{"compound": "hexagonal MoSi2O7", "space_group": "P63/mmc, #194", "method": "ML-r²SCAN", "electron polaron mass [m_e]": 5.8}
{"compound": "rhombohedral ordered CaSe0.5S0.5", "space_group": "R-3m, #166", "method": "ML-r2SCAN+rVV10 and r2SCAN", "electron polaron mass [m_e]": 0.55}
{"compound": "orthorhombic Dy2SiAs4O15", "space_group": "P21212, #18", "method": "ML-r²SCAN", "electron polaron mass [m_e]": 0.81}
{"compound": "HgZnSi2As4", "space_group": "I-4", "method": "ML-r²SCAN", "electron polaron mass [m_e]": 0.069}
{"compound": "Sn(TeO3)2", "space_group": "Pa-3", "method": "ML-r²SCAN", "electron polaron mass [m_e]": 0.87}
{"compound": "tetragonal Bi4Ag5Si4O16F", "space_group": "I-4, #82", "method": "ML-r²SCAN", "electron polaron mass [m_e]": 4.2}
{"compound": "orthorhombic BrCdF3", "space_group": "Pnma, #62", "method": "ML-r²SCAN", "electron polaron mass [m_e]": 3.69}
{"compound": "rhombohedral LiZr2As3O12", "space_group": "R-3c, #167", "method": "ML-r²SCAN", "electron polaron mass [m_e]": 6.0}
{"compound": "KLiPbF6", "space_group": "P4/nmm", "method": "ML-r²SCAN", "electron polaron mass [m_e]": 4.2}
{"compound": "orthorhombic BeZn2O3", "space_group": "Cmc21, #36", "method": "ML-r²SCAN", "electron polaron mass [m_e]": 0.395}
{"compound": "orthorhombic SrCN2", "space_group": "Cmce, #64", "method": "ML-r²SCAN", "electron polaron mass [m_e]": 1.17}
{"compound": "monoclinic SrNaBO3", "space_group": "P21/c, #14", "method": "ML-r²SCAN", "electron polaron mass [m_e]": 1.01}
{"compound": "tetragonal Ga2Sr3O6", "space_group": "I4/mmm, #139", "method": "ML-r²SCAN", "electron polaron mass [m_e]": 0.59}
{"compound": "rhombohedral TmRbS2", "space_group": "R-3m, #166", "method": "ML-r2SCAN+rVV10 and r2SCAN", "electron polaron mass [m_e]": 0.74}
{"compound": "BaAl2Si2O8", "space_group": "P21", "method": "ML-r²SCAN", "electron polaron mass [m_e]": 0.89}
{"compound": "triclinic MnMg2GeSeS3", "space_group": "P-1, #2", "method": "ML-r²SCAN", "electron polaron mass [m_e]": 0.91}
{"compound": "trigonal BiPb2Rb2Sb", "space_group": "P3m1, #156", "method": "ML-r2SCAN+rVV10 and r2SCAN", "electron polaron mass [m_e]": 0.255}
{"compound": "LaCeY2Se3S3", "space_group": "Pnma", "method": "ML-r2SCAN+rVV10 and r2SCAN", "electron polaron mass [m_e]": 0.77}
{"compound": "Ni3GaRhO6", "space_group": "R-3c", "method": "ML-r²SCAN", "electron polaron mass [m_e]": 1.21}
{"compound": "Fe(C2O4)(OH)2", "space_group": "C2/c", "method": "ML-r²SCAN", "electron polaron mass [m_e]": 9.7}
{"compound": "monoclinic Pb3BaF8", "space_group": "Cm, #8", "method": "ML-r²SCAN", "electron polaron mass [m_e]": 4.2}
{"compound": "tetragonal Ca2Sr2Sb2O", "space_group": "I4/mmm, #139", "method": "ML-r2SCAN+rVV10 and r2SCAN", "electron polaron mass [m_e]": 0.256}
{"compound": "orthorhombic Ca7Ba3GeTe12", "space_group": "P2221, #17", "method": "ML-r2SCAN+rVV10 and r2SCAN", "electron polaron mass [m_e]": 0.53}
{"compound": "SiPSe3", "space_group": "P4/nmm", "method": "ML-r2SCAN+rVV10 and r2SCAN", "electron polaron mass [m_e]": 0.56}
{"compound": "hexagonal Bi3TeSe9B", "space_group": "P63, #173", "method": "ML-r²SCAN", "electron polaron mass [m_e]": 0.41}
{"compound": "hexagonal In4B2C9N18", "space_group": "P63cm, #185", "method": "ML-r²SCAN", "electron polaron mass [m_e]": 1.51}
{"compound": "PAlTe", "space_group": "Pnma", "method": "ML-r2SCAN+rVV10 and r2SCAN", "electron polaron mass [m_e]": 0.372}
{"compound": "rhombohedral ordered BaSe0.5S0.5", "space_group": "R-3m, #166", "method": "ML-r2SCAN+rVV10 and r2SCAN", "electron polaron mass [m_e]": 0.68}
{"compound": "Cs2Ra3Cu2Sb2S10", "space_group": "C2/m", "method": "ML-r2SCAN+rVV10 and r2SCAN", "electron polaron mass [m_e]": 2.21}
{"compound": "monoclinic Ag2SiS3", "space_group": "Cc, #9", "method": "ML-r²SCAN", "electron polaron mass [m_e]": 0.280}
{"compound": "RaMgCl4", "space_group": "I41/a", "method": "ML-r2SCAN+rVV10 and r2SCAN", "electron polaron mass [m_e]": 0.83}
{"compound": "trigonal MoNbInO7", "space_group": "P-3, #147", "method": "ML-r²SCAN", "electron polaron mass [m_e]": 4.8}